Surrogate-model predictions

estimated r2SCAN+rVV10 predicts that Fe (110)/RuB2 (110) (ruthenium diboride structure) (remark: this method has passed no lab check, and failed one on pairs that react) has an ideal work of separation of 4.64 J/m^2.
estimated r2SCAN+rVV10 gives Im-3m Mo(111) on P63/mmc Ti(10-11) an ideal work of separation of 5.28 J/m^2.
estimated r2SCAN+rVV10 predicts that Ti2AlN (0001) grown on WC (10-11) has an ideal work of separation of 5.1 J/m^2.
estimated r2SCAN+rVV10 predicts that Pnma PtSi(011) on I4/mmm SnF4(001) (remark: this method failed a lab check: work of separation) has an ideal work of separation of 1.12 J/m^2.
estimated r2SCAN+rVV10 gives Ag2F (10-10) grown on SrN6 (001) (remark: this method failed a lab check: work of separation) an ideal work of separation of 0.76 J/m^2.
estimated r2SCAN+rVV10 gives Ba4Sb2O (001) grown on Ca4As2O (001) an ideal work of separation of 0.5 J/m^2.
estimated r2SCAN+rVV10 predicts that Pnna SnWO4(010) on I-42d AgAlTe2(110) has an ideal work of separation of 0.21 J/m^2.
estimated r2SCAN+rVV10 gives AuSn (10-11) grown on SrSe (100) (remark: this method failed a lab check: work of separation) an ideal work of separation of 0.74 J/m^2.
estimated r2SCAN+rVV10 predicts that Pd (100) grown on NdGa2 (10-12) has an ideal work of separation of 3.84 J/m^2.
estimated r2SCAN+rVV10 gives Ga (111) grown on Fe (110) an ideal work of separation of 3.4 J/m^2.
estimated r2SCAN+rVV10 gives La2Si2O7 (011) grown on AgScO2 (0001) an ideal work of separation of 1.72 J/m^2.
estimated r2SCAN+rVV10 predicts that In (101) grown on Rb2PbCl6 (111) (remark: this method failed a lab check: work of separation) has an ideal work of separation of 1.14 J/m^2.
estimated r2SCAN+rVV10 predicts that Sm (0001) grown on CdZnTe2 (112) [zincblende (110)] (remark: this method failed a lab check: work of separation) has an ideal work of separation of 1.65 J/m^2.
estimated r2SCAN+rVV10 predicts that P63/mmc Cr2AlC(0001) on Pm-3m Cu3Au(111) has an ideal work of separation of 3.86 J/m^2.
estimated r2SCAN+rVV10 gives NdZn (110) grown on YRh2 (110) an ideal work of separation of 3.33 J/m^2.
estimated r2SCAN+rVV10 gives TiW (110) [bcc (110)] grown on cubic CdSe (110) (remark: this method failed a lab check: work of separation) an ideal work of separation of 2.22 J/m^2.